Output of a DFT surrogate for real and hypothetical materials:

When double-layer MnGaI is calculated with ML-r²SCAN+rVV10 (remark: this method failed a lab check), the interlayer separation energy is 0.252 J/m². When double-layer SiP2S6 is calculated with ML-r²SCAN+rVV10 (remark: this method failed a lab check), the interlayer separation energy is 0.259 J/m².